ordered Ba$_{0.2}$Ca$_{0.8}$Cu (P4/mmm, No. 123) was studied in ML-DFT-r2SCAN, where its G equals 18 GPa.